These calculated values have been blurred a little, so none is exact

We ran approximate HSE06 hybrid DFT on V_N–S_N in gallium nitride (remark: S_N–v_N(+4) may not be converged; at or just beyond a band edge in HSE06) and found that its (4+/2+) defect level above the top of the valence band is 0.05 eV.
We ran approximate HSE06 hybrid DFT on Nb on Hf's site next to a vacancy of O in monoclinic HfO2 (P21/c) and found that its (3+/2+) defect level above the top of the valence band is 2.85 eV.
We ran approximate HSE06 hybrid DFT on Cd on Al's site in wurtzite AlN (P63mc) and found that its (0/1−) defect level above the top of the valence band is 1.05 eV.
When Fᵢ–B_Si in low quartz (silica) is calculated with approximate HSE06 hybrid DFT (remark: B_Si–F_i(-2) is lower with its parts further apart; B_Si–F_i can rearrange into a lower defect), the (1−/2−) defect level above the top of the valence band is 3.93 eV.
We ran approximate HSE06 hybrid DFT on V_O–N_O in bixbyite yttrium oxide and found that its (2+/1+) defect level above the top of the valence band is 1.97 eV.
We ran approximate HSE06 hybrid DFT on N_O–N_O in monoclinic HZO (Pc) (alloy with ordered site occupancy) (remark: N_O–N_O(+4) may not be converged) and found that its (4+/3+) defect level above the top of the valence band is 0.73 eV.
When Mg_Si–Cl_C in 4H-silicon carbide (P6₃mc) is calculated with approximate HSE06 hybrid DFT (remark: at or just beyond a band edge in HSE06), the (2+/1+) defect level above the top of the valence band is -0.35 eV.
We ran approximate HSE06 hybrid DFT on Ag on Zn's site next to N on O's site in wurtzite ZnO (P63mc) and found that its (2+/0) defect level above the top of the valence band is 1.14 eV.